Surrogate-model predictions for possibly hypothetical materials (not first-principles results)

ML-HSE06 + SOC run on junction between In0.1875Al0.625Ga0.1875N and AlN (substrate: ZnO(0001)) (remark: this method failed a lab check) finished: barrier height for electrons going from In0.1875Al0.625Ga0.1875N to AlN = 1.14 eV